Approximate values: calculated results with some random noise added.

Modelling Te(10-10) (P3121)/BN(100) (F-43m) with approximate r²SCAN+rVV10, one finds that the work of separation is 0.71 J/m².
For Fe(110) (Im-3m)/Si3N4(10-10) (P31c) (remark: this method failed a lab check: work of separation), the work of separation expected from approximate r²SCAN+rVV10 is 3.16 J/m².
The approximate r²SCAN+rVV10 data give the work of separation for Ti2AlN(0001) (P63/mmc)/La2SiO5(010) (P21/c) (remark: this method failed a lab check: work of separation) as about 1.8 J/m².
For Re(0001) deposited on CaZrO3(001) (remark: this method failed a lab check: a work of adhesion's change between two substrates), we find the approximate r²SCAN+rVV10 work of separation to be about 1.9 J/m².
The entry for Fm-3m TaN(100) on Pa-3 PdSb2(100) records the approximate r²SCAN+rVV10 work of separation as 1.33 J/m².
The work of separation for Pmc21 AlGaN2(100) [wurtzite (11-20)] on Fdd2 TiP2S6(100), according to approximate r²SCAN+rVV10, is 0.59 J/m².
The approximate r²SCAN+rVV10 functional places the work of separation for NbAs2(20-1) (C2/m)/NiSi(001) (Pnma) at 2.06 J/m².
As for I-42d CdSiAs2(110) on F-43m CdTe(110), the work of separation with approximate r²SCAN+rVV10 comes out at 0.6 J/m².
Modelling CuAl2(101) (I4/mcm)/Cu2CdSnTe4(103) (I-42m) (remark: this method failed a lab check: work of separation) with approximate r²SCAN+rVV10, one finds that the work of separation is about 1.14 J/m².
The entry for Pm-3m CoGa(110) on P63mc BeO(10-10) (remark: this method failed a lab check: work of separation) records the approximate r²SCAN+rVV10 work of separation as about 0.73 J/m².
